| Compound | Symmetry | Theory | Remark | Result |
|---|---|---|---|---|
| HfMg2P2 | P-3m1 | ML-r2SCAN | - | reflectance (450 nm) 34.7 % |
| Tm2NiTiO6 | P21/c | ML-r2SCAN+U+rVV10 | 4f levels left out | predicted band gap with spin-orbit coupling 3.26 eV |
| MgNb2CuPd3Pt13 | Cmce | ML-r2SCAN | - | density 17.0 g/cm³ |
| Li2Hf3W6C21 | I4/m | ML-r2SCAN | - | reflectance (450 nm) 36.2 % |